crystal  space group  theory  predicted band-gap energy [eV]
Cu₂HSBr  I4mm, tetragonal  ML-r²SCAN+rVV10  1.12
Cs6TlPb5Br18  P-1  ML-r²SCAN+rVV10  0.10